Machine-learning estimates, not calculations

Formula, Symmetry, Case, Theory, Remark, Result
2H-WS₂, -, Ta–Lu complex (Ta_W–Lu_W), ML-predicted HSE06, -, binding energy (positive if they attract) (between neutral defects) -0.18 eV
4H-SiC, P63mc, O on C's site next to Sr on C's site, ML-predicted HSE06, -, binding energy (positive if they attract) (O_C(+2) + Sr_C(0) → O_C–Sr_C(+2)) 1.69 eV
HfZrO4, Pc, "K on Zr's site next to interstitial Be, an ordered alloy", ML-estimated HSE06, -, binding energy (positive if they attract) (Fermi level at the conduction band's bottom) 0.05 eV
monoclinic ZrO₂, -, In–C complex (In_Zr–C_Zr), estimated HSE06, -, binding energy (positive if they attract) (C_Zr(-4) + In_Zr(-1) → C_Zr–In_Zr(-5)) -0.3 eV
beta-Si₃N₄, "P6₃/m, #176", Mg–C complex (Mg_Si–C_Si), ML-predicted HSE06, -, binding energy (positive if they attract) (C_Si(0) + Mg_Si(-1) → C_Si–Mg_Si(-1)) 1.2 eV
monoclinic InGaZnO₄, "P2/m, #10", "vacancy–Be complex (V_Zn–Be_In), modeled as an ordered alloy", surrogate HSE06, shallow levels aren't counted, transition level above valence band (-2/-3) 1.77 eV
GaN, -, "diffusion of interstitial Cr, +2 charge state", ML-HSE06, -, migration barrier 1.52 eV
alpha-Al₂O₃, -, O–Li complex (Oᵢ–Li_Al), ML-predicted HSE06, shallow levels aren't counted, transition level above valence band (+1/0) 0.92 eV
AlN, -, N–In complex (Nᵢ–In_Al), estimated HSE06, -, binding energy (positive if they attract) (between neutral defects) -0.12 eV
orthorhombic HfO₂, "Pca2₁, #29", Re–Lu complex (Re_Hf–Lu_Hf), ML-HSE06, -, binding energy (positive if they attract) (Fermi level at mid-gap) 0.24 eV
wurtzite BeO, -, "migration of the As_O–V_O pair, +1 charge state", ML-estimated r²SCAN, -, migration barrier 3.35 eV
GaAs, -, O–Cd complex (O_As–Cd_Ga), ML-estimated HSE06, -, binding energy (positive if they attract) (between neutral defects) 2.06 eV
CdTe, F-43m, "P migration by the interstitial mechanism, zinc-blende, charge -1", ML-estimated r²SCAN, -, migration barrier 0.71 eV
beta-Ga₂O₃, "C2/m, #12", Cl–Si complex (Clᵢ–Si_O), surrogate HSE06, shallow levels aren't counted, transition level above valence band (+1/0) 3.06 eV
InP, -, "diffusion of interstitial Ge, +4 charge state", estimated HSE06, -, migration barrier 2 eV
C, Fd-3m, Sb on C's site next to a vacancy of C, surrogate HSE06, shallow levels aren't counted, transition level above valence band (+1/0) 1.07 eV